| Crystal | Space group | System | Method | Result |
|---|---|---|---|---|
| BaYZr2O5N | P1 | (111) surface | an ML model of the study of adsorption in HSE06 (starting from r2SCAN's structures) | Ead of H using HSE06 -0.32 eV |
| (010)-oriented Ca₂Zn₃ surface | No. 63 | - | ML-DFT-r2SCAN | adsorption energy E_ads of Cl at the r2SCAN level -2.76 eV |
| (101̄4)-oriented Sr₃Ta₂Nb₄O₁₈ surface | No. 167 | - | an ML model of the study of adsorption in HSE06+D4 (starting from r2SCAN's structures) | ΔE_ads(CO) at the HSE06-D4 level -0.64 eV |
| Pt7Al | Fm-3m | (111) surface | ML-RPBE | OH adsorption energy (RPBE) 0.18 eV |
| Ag3Zn2Al6 | R-3m | (01-15) surface | ML-DFT-r2SCAN | adsorption energy E_ads of H at the r2SCAN level 0.01 eV |
| (221̄)-oriented Hf₅Te₂ surface | No. 15 | - | ML-RPBE | DFT-RPBE adsorption energy E_ads of H -0.85 eV |
| (301)-oriented Mn₂Rh₃ surface | No. 139 | - | an ML model of the study of adsorption in HSE06 (starting from r2SCAN's structures) | Ead of S using HSE06 -2.29 eV |
| (101̄)-oriented MnPd₃Sn surface | No. 15 | - | ML-BEEF-vdW, on RPBE's structures | adsorption energy ΔE_ads of CO calculated with the BEEF-vdW functional -0.96 eV |
| LaIrGe3 | I4mm | (112) surface | ML-RPBE | DFT-RPBE adsorption energy E_ads of O -0.36 eV |
| (110)-oriented Al₃Nb₄O₁₂ surface | No. 229 | - | ML-RPBE | DFT-RPBE adsorption energy E_ads of C 3.24 eV |
| (112̄0)-oriented Hf₂GeB₂ surface | No. 187 | - | ML-RPBE | CO adsorption energy (RPBE) -1.76 eV |
| (110)-oriented LaCoIrSi₂ surface | No. 119 | - | an ML model of the study of adsorption in HSE06 (starting from r2SCAN's structures) | HSE06 adsorption energy of CO -2.06 eV |
| Nb₂N (niobium subnitride) | No. 62 | (010) surface plane | an ML model of the study of adsorption in HSE06+D4 (starting from r2SCAN's structures) | H adsorption energy (HSE06+D4) -1.26 eV |
| (011̄5)-oriented ordered K₀.₂₅Na₀.₇₅SnS₂ surface | No. 166 | - | ML-DFT-r2SCAN | adsorption energy E_ads of H at the r2SCAN level -0.15 eV |
| (010)-oriented HfFe₆Zn₆ surface | No. 71 | - | an ML model of the study of adsorption in HSE06+D4 (starting from r2SCAN's structures) | ΔE_ads(CO) at the HSE06-D4 level -1.94 eV |
| (0001)-oriented Cs₄CI₃ surface | No. 166 | - | an ML model of the study of adsorption in HSE06 (starting from r2SCAN+rVV10's structures) | Ead of H using HSE06 0.50 eV |
| Mg2Ir5CuNi2 | P4/mbm | (110) surface | ML-RPBE | DFT-RPBE adsorption energy E_ads of C 1.11 eV |
| (110)-oriented CaMg₇Ag₅ surface | No. 44 | - | ML-RPBE | DFT-RPBE adsorption energy E_ads of O -1.83 eV |
| (100)-oriented Ti₃LaC surface | No. 221 | - | an ML model of the study of adsorption in HSE06+D4 (starting from r2SCAN's structures) | S adsorption energy (HSE06+D4) -3.88 eV |
| (101̄1)-oriented V₁₁Se₁₂S₄ surface | No. 148 | - | ML-DFT-r2SCAN | adsorption energy E_ads of Cl at the r2SCAN level -1.05 eV |
| (110)-oriented LaP₂N surface | No. 135 | - | an ML model of the study of adsorption in HSE06 (starting from r2SCAN's structures) | HSE06 adsorption energy of CO -0.55 eV |
| (101)-oriented HfNiGe surface | No. 62 | - | ML-RPBE | DFT-RPBE adsorption energy E_ads of H -0.84 eV |
| (061)-oriented Lu₂ZnO₄ surface | No. 36 | - | an ML model of the study of adsorption in HSE06+D4 (starting from r2SCAN+rVV10's structures) | C adsorption energy (HSE06+D4) 4.49 eV |
| Ac2AgS | Cmcm | (201) surface | ML-RPBE | DFT-RPBE adsorption energy E_ads of N -1.16 eV |